AlOs2Tb2 (space group Immm, #71)
functional: ML-r²SCAN
shear modulus G: 40.7 GPa

BaF6MnZn (space group R-3m, #166)
functional: ML-r2SCAN+U+rVV10
shear modulus G: 24.0 GPa

Al5Ba5Ge (space group P-6m2, #187)
functional: ML-r2SCAN+rVV10
shear modulus G: 20.6 GPa

AuGaSnZr (space group Pmmm, #47)
functional: ML-r²SCAN
shear modulus G: 39.7 GPa

NbFe7NiPb3 (space group C2/m)
functional: ML-r²SCAN
shear modulus G: 31.6 GPa

Al5TaTi2 (space group I4/mmm, #139)
functional: ML-r²SCAN
shear modulus G: 88 GPa

LiInTi2O6 (space group P-6m2)
functional: ML-r²SCAN
shear modulus G: 63 GPa

C3N4Ti8 (space group R-3m, #166)
functional: ML-PBEsol
shear modulus G: 181 GPa